Estimated by a model fitted to DFT

| crystal | functional | remark | work of separation [J/m²] |
|---|---|---|---|
| fcc Pt(111)/cubic LuNiSb(110) | surrogate r2SCAN+rVV10 | this method failed a lab check: work of separation | 3.58 |
| Fm-3m Cu(111) on P-6m2 MoC(10-10) | surrogate r2SCAN+rVV10 | - | 3.68 |
| R-3m Sr3V2O8(01-12) on P4/nmm BiOF(001) | surrogate r2SCAN+rVV10 | - | 0.61 |
| tetragonal NbTe4(111)/trigonal HfS2(0001) | surrogate r2SCAN+rVV10 | this method failed a lab check: work of separation | 0.21 |
| L12 ThRh3(110)/cubic BN(110) | surrogate r2SCAN+rVV10 | this method failed a lab check: work of separation | 2.27 |
| cubic LaTe(100)/cubic HfN(100) | surrogate r2SCAN+rVV10 | - | 0.98 |
| orthorhombic NiSi(111)/fcc Cu(100) | surrogate r2SCAN+rVV10 | - | 3.45 |
| B2 TiTc(111)/hexagonal CdSe(0001)A | surrogate r2SCAN+rVV10 | this method failed a lab check: work of separation | 2.52 |